Learned estimates of DFT results for known or invented materials (not first-principles results):

With ML-r2SCAN+rVV10, we obtain for the (221) surface of V6AuGe (space group Pm-3) a work function Φ of 4.11 eV. With ML-HSE06 + spin-orbit coupling, we obtain for Zn0.5625Cd0.4375Se/MgSe on Ge(110) (remark: this method failed a lab check) a conduction-band offset (MgSe minus Zn0.5625Cd0.4375Se) of 0.78 eV. With ML-r2SCAN+rVV10, we obtain for a dilute La solute in Bi (space group C2/m) an enthalpy of solution from the pure element of -1.79 eV. Calculations on the (10-2) surface of monoclinic YMoB3 (space group P21/m, #11) with ML-DFT-r2SCAN yield a surface energy σ of 2.32 J/m^2. With ML-r2SCAN with HSE06 band edges, we obtain for substitutional N on the O site in monoclinic pearl ash (K2CO3) (space group C2/c, #15) (remark: further charges may be stable) a (−/0) level relative to the valence band maximum of 3.41 eV. Calculations on VSn2 on 6H-SiC(0001) with ML-r2SCAN with HSE06 band edges (remark: this method failed a lab check) yield an electron injection barrier of 0.79 eV. Calculations on the orthorhombic Ag2BaSnS4 (010)/orthorhombic BaSiO3 (001) heterojunction, lattice match 2 with ML-r2SCAN+rVV10 with HSE06 band edges yield a valence-band offset (Ag2BaSnS4 minus BaSiO3) of 2.47 eV. With ML-r2SCAN+rVV10, we obtain for the (001) surface of Rb2CaEuBi2 (space group P-4m2) a surface energy σ of 0.27 J/m^2. Calculations on a Rb vacancy in monoclinic RbAuO2 (space group P21/c, #14) with ML-DFT-HSE06 (remark: further charges may be stable) yield a (−/0) level relative to the valence band maximum of 0.39 eV. Calculations on glassy (SiO2)0.602(ZnO)0.378(Al2O3)0.02 with ML-r2SCAN+rVV10 (remark: a learned potential made the glass) yield a Young's modulus of elasticity of 68 GPa. With ML-DFT-r2SCAN, we obtain for tetragonal RbAg2AsO4 (space group I-42m, #121) a m_e* of 0.34 m₀. With ML-DFT-r2SCAN, we obtain for melt-quenched amorphous Bi33Fe20Co18B29 (remark: a learned potential made the glass) a density of 8.74 g/cm^3. With ML-DFT-r2SCAN, we obtain for the (100) surface of monoclinic CuAuGa2Se4 (space group P21/c, #14) a surface energy σ of 0.20 J/m^2. With ML-DFT-r2SCAN, we obtain for CsAg (space group Fm-3m) (at 300 K) an isotopically pure κ_ph of 0.66 W m⁻¹ K⁻¹. Calculations on the interface of β-Al0.25In0.5Ga1.25O3 with β-(AlxGa1−x)2O3 (x = 0.375), (−201) orientation, at the in-plane lattice constant of β-Al0.5Ga1.5O3 with an ML model of a dielectric-dependent hybrid + spin-orbit coupling (remark: this method failed a lab check) yield a valence-band offset (β-Al0.25In0.5Ga1.25O3 minus β-Al0.75Ga1.25O3) of 0.53 eV. With ML-r2SCAN+rVV10, we obtain for NbCoTe2 (2L) (remark: this method failed a lab check) an interfacial work of separation of 0.372 J/m^2. Calculations on hexagonal Re (10-11)/cubic BN (110) with ML-r2SCAN+rVV10 with HSE06 band edges (remark: this method failed a lab check) yield an electron injection barrier of 3.12 eV. Calculations on triclinic GdPaSn2V8O28 (space group P-1, #2) with ML-DFT-r2SCAN yield an E_form of -2.62 eV atom⁻¹. Calculations on SnTa on a-SiO2 with ML-DFT-r2SCAN (remark: a learned potential made the glass) yield a work of separation with slabs frozen at the interface geometry of 0.10 J/m^2. With ML-DFT-r2SCAN, we obtain for hexagonal Li2FeN (space group P6/mmm, #191) a predicted energy band gap of 0.00 eV. With ML-DFT-r2SCAN, we obtain for the Al_Y–Y_Al double antisite in orthorhombic YCdAlS4 (space group Imma, #74) (charge: 0) a formation energy of a close antisite pair of 0.25 eV. With ML-DFT-r2SCAN, we obtain for the (110) surface of orthorhombic BaSb2Ta2O9 (space group Cmc21, #36) a surface energy σ of 0.86 J/m^2. With ML-r2SCAN+rVV10, we obtain for ZnAg2ZrS4 (space group I222) a bulk modulus of 50.4 GPa. Calculations on substitutional Mn on the Ta site in orthorhombic aluminium tantalate (AlTaO4) (space group Pbcn, #60) (at the allowed chemical potentials that minimize its formation energy) with ML-r2SCAN with HSE06 band edges (remark: further charges may be stable) yield a defect formation energy E^f for a mid-gap Fermi level of 0.61 eV.